Rough figures, taken from calculations and perturbed at random.

The approximate r²SCAN result for the lowest energy found at a separation of 3.61 Å relative to the nearest-neighbor pair (charge state +1) of the complex formed by a carbon-on-silicon antisite defect and substitutional nitrogen on the carbon site in 3C-silicon carbide is about -0.12 eV.
In this work, the metastable (3-/2-) level relative to the valence band maximum for the complex formed by substitutional carbon on the oxygen site and substitutional gallium on the zirconium site in monoclinic zirconia (P2$_{1}$/c) at the approximate HSE06 level is 3.0 eV.
Method: approximate r2SCAN+rVV10 with HSE06 band edges; property: band offset CBM(RbHgF$_{3}$) − CBM(SrNb$_{2}$O$_{6}$); structure: RbHgF$_{3}$(110)/SrNb$_{2}$O$_{6}$(010); value: about -2.0 eV.
For a system consisting of the complex formed by substitutional fluorine on the oxygen site and substitutional hafnium on the silicon site in quartz (silica) (P3$_{2}$21), the approximate HSE06 metastable (0/1+) level's depth below the conduction band minimum is 2.11 eV.
The entry for the complex formed by substitutional arsenic on the silicon site and substitutional gallium on the silicon site in zinc-blende Si$_{0.5}$Ge$_{0.5}$ (an ordered alloy) (remark: As_Si–Ga_Si(0) can rearrange into a lower defect) records the approximate r²SCAN lowest energy found at a separation of 5.55 Å relative to the nearest-neighbor pair (charge state 0) as 0.0 eV.
Going by approximate HSE06, the (0/1+) level relative to the valence band maximum for the complex formed by substitutional boron on the gallium site and the gallium vacancy in wurtzite gallium nitride (P6$_{3}$mc) (remark: B_Ga–v_Ga can rearrange into a lower defect) should be 0.3 eV.
The predicted n-type SBH for a Mo$_{3}$P/InP(110) Schottky junction (remark: this method failed its lab check), using approximate r2SCAN with HSE06 band edges, is about 0.4 eV.
For La on Sr's site next to Nb on Ti's site in tetragonal SrTiO3 (I4/mcm) (remark: sensitive to the host's soft mode; the perfect host can distort, which the reference lacks), the approximate HSE06 complex binding energy (positive if bound) for La$_\text{Sr}$ (q = +1) + Nb$_\text{Ti}$ (q = +1) -> (La$_\text{Sr}$–Nb$_\text{Ti}$) (q = +2) is 0.11 eV.
Density functional theory with approximate HSE06+SOC puts the n-SBH change for wide sample 1 of the contact of amorphous Ti$_{0.50}$Si$_{0.50}$ on silicon with Si replaced by B at plane 5, site 8 (4 Si neighbours) at about 0.5 eV.
